Within ML-HSE06, KSrVO4 (No. 62) is found to have an estimated E_gap of 5.52 eV.
GdAgS2 (No. 166) was studied in ML-r2SCAN, where its estimated E_gap equals 2.36 eV.
La11Ga10 (No. 139) was studied in ML-r2SCAN, where its plasma energy equals 2.13 eV.
A (0001)-oriented surface of AuNb2Te4 (No. 166) was studied in ML-r2SCAN+rVV10, where its surface energy equals 0.25 J m-2.
ScWO4 (No. 13) was studied in ML-r2SCAN+U, where its direction-averaged coefficient of linear thermal expansion (CLTE) at 300 K equals 4.8 10⁻⁶/K.
Mg3VN3 (No. 8) was studied in ML-r2SCAN, where its estimated E_gap equals 0.31 eV.
MgBe8P6 (Cm) was studied in ML-r2SCAN+rVV10, where its Tr(κL)/3 of the isotopically pure material at 300 K (BTE, r2SCAN functional) equals 9.6 W/m·K.
Within ML-r2SCAN+rVV10, amorphous Ni62Bi9Se29 (remark: a learned potential made the glass) is found to have an energy of formation ΔEf of -0.13 eV per atom.
Within ML-r2SCAN+rVV10 with HSE06 band edges, BiOCl monolayer in contact with Tl(0001) (remark: this method failed a lab check) is found to have an Ec − EF at the interface of -0.42 eV.
the interface of Si0.5Ge0.5 with Si0.3125Ge0.6875 on Si(001) was studied in ML-HSE06+SOC (remark: this method failed a lab check), where its VBM of Si0.5Ge0.5 relative to Si0.3125Ge0.6875 equals -0.20 eV.
Within ML-r2SCAN, Al2GaRe4Ge (No. 8) is found to have a plasma energy of 3.33 eV.
Within ML-r2SCAN and r2SCAN+rVV10, GeSb2S4 (No. 55) is found to have a static relative permittivity of 20.0.
CaAl2 on a Ge(110) substrate was studied in ML-r2SCAN, where its areal energy density of the interface equals 0.11 J m-2.
Within ML-r2SCAN, Na3Hg2IrO6 (C2/m) is found to have a plasma energy of 0.82 eV.
A neutral magnesium vacancy defect in SrMgSi (No. 62) (in the magnesium-rich limit) was studied in ML-r2SCAN, where its defect formation energy equals 1.65 eV.
a-Co-Ta (14 at.% Ta, balance Co) was studied in ML-r2SCAN (remark: a learned potential made the glass; the modulus is about 15% above a fully relaxed glass's), where its Young's modulus of elasticity equals 168 GPa.
The (001) surface of Ca2Si2As3P (C2) was studied in ML-r2SCAN+rVV10, where its surface energy equals 0.79 J m-2.
AgNbO3 (No. 12) was studied in ML-r2SCAN+rVV10, where its shear modulus μ equals 20.9 GPa.
Within ML-r2SCAN, Cs2Au2HgBi2 (No. 12) is found to have an estimated E_gap of 1.44 eV.
Within ML-HSE06+SOC, the interface of In0.125Al0.4375Ga0.4375N with In0.3125Al0.625Ga0.0625N on AlN(10−10) (remark: this method failed a lab check) is found to have a VBM of In0.125Al0.4375Ga0.4375N relative to In0.3125Al0.625Ga0.0625N of -0.17 eV.
HfAl3 on ZnO(000-1) was studied in ML-r2SCAN with HSE06 band edges (remark: this method failed a lab check), where its Ec − EF at the interface equals -0.10 eV.
ZnGaAsS (No. 156) was studied in ML-DD-r2SCANH with spin-orbit coupling, where its estimated E_gap equals 1.98 eV.
Within ML-TASK, Ni6Zn2N (No. 123) is found to have an estimated E_gap of 0.00 eV.
Within ML-PBEsol+U, Mg2Nb3O8 (No. 12) is found to have a static relative permittivity of 20.2.
Hf3Rh5 on a Si(001) substrate, with segregated Te was studied in ML-r2SCAN with HSE06 band edges (remark: this method failed a lab check), where its Ec − EF at the interface equals 0.43 eV.
Within ML-r2SCAN, BiLu on amorphous Al2O3 (remark: a learned potential made the glass) is found to have a work per unit area to separate the interface without relaxation of 1.60 J m-2.
Within ML-HSE06, ZnAuF7 (No. 74) is found to have an estimated E_gap of 3.15 eV.
CsIn2Cl7 (P21/m) was studied in ML-HSE06, where its estimated E_gap equals 4.61 eV.
Mn7Zn2Cu19Ge8 (No. 129) was studied in ML-r2SCAN, where its bulk resistivity at room temperature equals 25.1 micro-ohm cm.
MoCrIn3Ge (Pc) was studied in ML-r2SCAN, where its formation enthalpy equals 0.05 eV per atom.
Within ML-r2SCAN+rVV10 with HSE06 band edges, Sn(100) on LiF(110) (rock salt structure) is found to have an Ec − EF at the interface of 6.11 eV.
Within ML-HSE06, substitutional carbon on the oxygen site in ScBO3 (No. 167) (remark: further charges may be stable) is found to have a (0/-) level relative to the valence band maximum of 3.56 eV.